Output of a DFT surrogate for materials that may not exist (not first-principles results)

ScRhAs (space group P3m1), (0001) surface; ML-DFT (r2SCAN); work function φ 3.65 eV
AlScON glass (24.9 at.% Al, 18.8 at.% Sc, 38.3 at.% O and 18 at.% N); ML-DFT (r2SCAN) (remark: a learned potential made the glass); estimated band gap including tail states 3.00 eV
amorphous Nb25Sb51Se21Te3; ML-r2SCAN+rVV10 (remark: a learned potential made the glass); dens. 6.13 g/cm3
ThGe(100) (Fm-3m)/antimony telluride (0001) (R-3m) junction; ML-r2SCAN+rVV10 (remark: this method failed a lab check); work of separation 0.70 J/m²